Within ML-DFT-r2SCAN, Rh2NbZn (Fm-3m) is found to have an energy of formation of -0.53 eV per atom.
Within ML-r2SCAN+U, RbLaF6 (R-3) (remark: without LO-TO splitting) is found to have a top optical phonon of 502 cm⁻¹.